Estimated by a model fitted to DFT

formula & space group & system & functional & remark & result \\
\hline
zinc-blende SiC & - & nearest-neighbour pair of Ti substituting for C and substitutional Cl on the C site & ML-HSE06 & shallow levels aren't counted & ε(+3/+2) above the valence band maximum 1.42 eV \\
zinc-blende GaAs & - & one W atom in place of a host Ga atom paired with Cu substituting for Ga at nearest-neighbour distance & ML-HSE06 & shallow levels aren't counted & thermodynamic charge transition level (+1/0) from the valence band 0.7 eV \\
beta-Ga2O3 & C2/m & complex of a Li atom at an interstitial site and a Ni interstitial & ML-HSE06 & shallow levels aren't counted & location of ε(+2/+1) above the valence band edge 2.85 eV \\
bulk 2H-WS2 & - & carbon replacing a sulfur atom paired with lithium substituting for tungsten & ML-HSE06 & shallow levels aren't counted & (-1/-2) level measured from the valence band maximum 1.06 eV \\